Calculated results with some random noise added

| crystal | symmetry | case | method | remark | result |
|---|---|---|---|---|---|
| diamond-cubic Ge | Fd-3m | vacancy of Ge next to a vacancy of Ge | approximate HSE06 hybrid DFT | - | complex binding energy (isolated defects minus complex) for (V_Ge-V_Ge)[-2] from V_Ge[-1] + V_Ge[-1] 1.53 eV |
| disilicon dinitride oxide | Cmc21 | diffusion of interstitial copper, orthorhombic, neutral, unpaired electrons: 1 | approximate r2SCAN meta-GGA | - | migration energy barrier along the [0 0 1] direction 0.3 eV |
| trisilicon tetranitride | P63/m | vacancy-assisted diffusion of substitutional carbon on nitrogen sites, β-phase, neutral | approximate HSE06 hybrid DFT | In r2SCAN a form with the empty site further from the guest, or the host further rearranged, lies up to 0.4 eV below the lowest compact form; The program warned of excitonic_instability at the lowest form or on the highest hop, so an electronic state may not be the lowest; At the highest saddle the closed shell isn't the lowest electronic state | migration barrier at least along [0 0 1] 5.42 eV |
| titania | I41/amd | diffusion of interstitial silver, anatase, +2 charge state, unpaired electrons: 1 | approximate r2SCAN meta-GGA | - | migration barrier in all three dimensions 0.54 eV |
| alpha-aluminium oxide | - | nearest-neighbor C_Al–C_O pair | approximate HSE06 hybrid DFT | a level of C_Al–C_O may be missing | trap depth E_c − E_t (+3/0) 4.86 eV |
| monoclinic HfO2 | P21/c | La on Hf's site next to Zr on Hf's site | approximate HSE06 hybrid DFT | - | complex binding energy (isolated defects minus complex) for neutral defects -0.02 eV |
| ordered Hf0.5Zr0.5O2 | Pc | nearest-neighbor Sr_Hf–W_Hf pair, ordered alloy structure | approximate HSE06 hybrid DFT | some electrons of Sr_Hf–W_Hf(-6) may be the host's own; Sr_Hf–W_Hf(-6) may not be converged; some electrons of W_Hf(-4) may be the host's own | complex binding energy (isolated defects minus complex) for (Sr_Hf-W_Hf)[-6] from Sr_Hf[-2] + W_Hf[-4] -0.52 eV |
| zinc-blende ZnSe | F-43m | nearest-neighbor V_Zn–V_Zn pair | approximate HSE06 hybrid DFT | v_Zn–v_Zn can rearrange into a lower defect | complex binding energy (isolated defects minus complex) for n-type limit, E_F = E_c -1.58 eV |
| diamond cubic Si | Fd-3m | C on Si's site next to interstitial Cl | approximate HSE06 hybrid DFT | - | complex binding energy (isolated defects minus complex) for E_F = E_v + E_g/2 0.27 eV |
| w-aluminium nitride | - | nearest-neighbor Hf_Al–Hf_Al pair | approximate HSE06 hybrid DFT | - | trap depth E_c − E_t (-1/-2) 0.61 eV |
| rhombohedral perovskite lanthanum aluminum oxide | - | nearest-neighbor Si_Al–V_La pair | approximate HSE06 hybrid DFT | the host may rearrange around Si_Al–v_La(0) | trap level E_t − E_v (0/-1) 0.74 eV |
| bixbyite In2O3 | Ia-3 | Al on In's site | approximate HSE06 hybrid DFT | - | trap level E_t − E_v (+1/0) 0.56 eV |
| 2H-tungsten(IV) selenide | - | nearest-neighbor N_Se–Ta_W pair | approximate HSE06 hybrid DFT | - | trap level E_t − E_v (0/-1) 0.32 eV |
| gallia | C2/m | diffusion of interstitial sulfur, β-phase, neutral | approximate r2SCAN meta-GGA | - | migration energy barrier along the [0 1 0] direction 0.77 eV |
| monoclinic zirconium oxide | P21/c | nearest-neighbor Al_Zr–V_O pair | approximate HSE06 hybrid DFT | - | trap level E_t − E_v (+1/0) 4.41 eV |
| tungsten disulphide | P63/mmc | diffusion of interstitial silver, bulk 2H, +1 charge state | approximate r2SCAN meta-GGA | - | migration barrier in the (0 0 1) plane 0.68 eV |
| InGaZnO4 | P2/m | Hf on In's site next to a vacancy of O, an ordered alloy | approximate HSE06 hybrid DFT | - | complex binding energy (isolated defects minus complex) for (Hf_In-V_O)[+3] from Hf_In[+1] + V_O[+2] -0.02 eV |
| wurtzite zinc(II) oxide | P63mc | nearest-neighbor Al_Zn–Na_Zn pair | approximate HSE06 hybrid DFT | a level of Na_Zn may be missing | complex binding energy (isolated defects minus complex) for neutral defects 3.03 eV |
| lanthanum(III) oxide | P-3m1 | vacancy-assisted diffusion of substitutional nitrogen on oxygen sites, hexagonal, +1 charge state | approximate r2SCAN meta-GGA | - | migration barrier in the (0 0 1) plane 1.03 eV |
| ZrSiO4 | I41/amd | N on O's site | approximate HSE06 hybrid DFT | N_O(+5) can rearrange into a lower defect; N_O(+5) may not be converged; the host may rearrange around N_O(+4); the host may rearrange around N_O(+5) | trap level E_t − E_v (+5/+4) 0.82 eV |
| gallium(III) nitride | P63mc | diffusion of interstitial chlorine, wurtzite, -1 charge state | approximate r2SCAN meta-GGA | - | migration barrier in the (0 0 1) plane 1.13 eV |
| hafnium orthosilicate | I41/amd | nearest-neighbor F_O–Si_Hf pair | approximate HSE06 hybrid DFT | - | complex binding energy (isolated defects minus complex) for (F_O-Si_Hf)[-1] from F_O[+1] + Si_Hf[-2] 1.75 eV |
| α-quartz silicon dioxide | P3221 | nearest-neighbor O_i–O_i pair | approximate HSE06 hybrid DFT | O_i–O_i(-3) is lower with its parts further apart; O_i–O_i(-3) may not be converged | complex binding energy (isolated defects minus complex) for (O_i-O_i)[-3] from O_i[-2] + O_i[-1] -1.8 eV |